# Values estimated by a neural network for known or invented materials (not calculations)

We ran ML-r²SCAN on amorphous Al52Ti25As23 oxide (remark: a learned potential made the glass) and found that its formation energy is -2.82 eV/atom. When a neutral vacant Pd site (Va$_{\mathrm{Pd}}$) in GaPdRhSc (I-4m2) (Pd-rich) is calculated with ML-r²SCAN, the formation energy is 1.80 eV. We ran ML-HSE on BeN$_{2}$Sn (Pna2$_{1}$) and found that its predicted band gap is 2.75 eV. We ran ML-r2SCAN+rVV10 with HSE06 band edges on ZrNCl monolayer contacted by Ta$_{2}$Se (remark: this method failed a lab check) and found that its electron barrier is 0.16 eV. When the (211) face of N$_{2}$NiTi (P4/mmm) is calculated with an ML model of the study of adsorption in HSE06 (starting from r2SCAN's structures), the adsorption energy of Cl by HSE06 is -0.81 eV. When the (110) face of Li$_{2}$O$_{13}$Sn$_{6}$ (C2/m) is calculated with ML-BEEF-vdW, on RPBE's structures, the adsorption energy of H by BEEF-vdW is -0.44 eV. When CaLa$_{2}$Pd$_{9}$Pt$_{6}$ (P6/mmm) is calculated with ML-r²SCAN, the formation energy is -0.61 eV/atom. When BaMgO$_{2}$ (Pna2$_{1}$) (at 300 K) is calculated with ML-r²SCAN, the isotopically pure lattice thermal conductivity is 2.82 W/(m K). When the CdZnTe$_{2}$ (001)/Mg$_{2}$La interface is calculated with ML-r2SCAN with HSE06 band edges (remark: this method failed a lab check), the electron barrier is 0.18 eV. When AsPdRh (I4$_{1}$md) is calculated with ML-r²SCAN, the predicted band gap is 0.00 eV. When the junction between InAs$_{0.8125}$P$_{0.1875}$ and In$_{0.8125}$Ga$_{0.1875}$As$_{0.8125}$Sb$_{0.1875}$ grown on AlAs$_{0.875}$Sb$_{0.125}$(001) is calculated with ML-HSE06 + SOC (remark: this method failed a lab check), the electron barrier from the first layer into the second is 0.00 eV. When EuGdSi2O7 (C2) is calculated with ML-r²SCAN, the mean electron effective mass is 19.4 m_e. When melt-quenched amorphous Si–As–Te–S (16 at.% Si, 11 at.% As, 54 at.% Te and 19 at.% S) is calculated with ML-r2SCAN+rVV10 (remark: a learned potential made the glass), the formation energy is -0.11 eV/atom. We ran ML-r²SCAN on the (0001) face of Co$_{3}$Mg$_{2}$O (P6$_{3}$/mmc) and found that its work function is 3.69 eV. When CaGe$_{7}$N$_{10}$ (Pc) is calculated with ML-r²SCAN, the mean electron effective mass is 0.30 m_e. When the (110) face of copper(II) ferrite (CuFe$_{2}$O$_{4}$) (Imma) is calculated with ML-r²SCAN, the ionization energy is 5.40 eV.